Surrogate-model predictions

estimated r2SCAN+rVV10 gives a Bi(0001) (R3̄m)/KNdS₂(101̄1) (R3̄m) junction (remark: this method failed a lab check: work of separation) a work of separation W_sep of 0.25 J/m2. estimated r2SCAN+rVV10 gives an YB₁₂(110) (Fm3̄m)/Pd(111) (Fm3̄m) junction a work of separation W_sep of 4.03 J/m2. estimated r2SCAN+rVV10 predicts that the Y(0001)/YB₂(101̄1) interface (remark: this method has passed no lab check, and failed one on pairs that react) has a work of separation W_sep of 2.57 J/m2. estimated r2SCAN+rVV10 gives an Al₄C₃(0001) (R3̄m)/BAs(111)B (F4̄3m) junction a work of separation W_sep of 1.9 J/m2. estimated r2SCAN+rVV10 predicts that a Ti₅Te₄(110) (I4/m)/LaSn₃(110) (Pm3̄m) junction has a work of separation W_sep of 0.77 J/m2. estimated r2SCAN+rVV10 gives a HfB₂(112̄0) (P6/mmm)/LaAlO₃(011̄2) (R3̄c) junction (remark: this method failed a lab check: work of separation) a work of separation W_sep of 2.6 J/m2. estimated r2SCAN+rVV10 gives a Bi₃Se₄(0001) (R3̄m)/Ni₂Si(101) (Pnma) junction a work of separation W_sep of 1.63 J/m2. estimated r2SCAN+rVV10 predicts that I4/mcm Ni2B(110) on Fm-3m VN(100) has a work of separation W_sep of 2.78 J/m2. estimated r2SCAN+rVV10 predicts that the Y(0001)/Ti₂N(110) interface (remark: this method has passed no lab check, and failed one on pairs that react) has a work of separation W_sep of 2.59 J/m2. estimated r2SCAN+rVV10 predicts that an Ir₃Si(001) (I4/mcm)/Gd₃NbO₇(010) (Cmcm) junction (remark: this method failed a lab check: work of separation) has a work of separation W_sep of 1.55 J/m2. estimated r2SCAN+rVV10 gives a NbRh₃(100) (Pm3̄m)/Ti₅Si₃(0001) (P6₃/mcm) junction a work of separation W_sep of 4.75 J/m2. estimated r2SCAN+rVV10 gives a Nb₂C(100) (Pnma)/MgSiN₂(010) (Pna2₁) junction (remark: this method failed a lab check: work of separation) a work of separation W_sep of 2.41 J/m2.